Estimates from a network trained on simulations for possibly hypothetical materials (not simulated directly):

formula	theory	remark	static dielectric constant
amorphous Hf0.5Ge0.29Ta0.21O2.105	ML-r2SCAN	a learned potential made the glass	14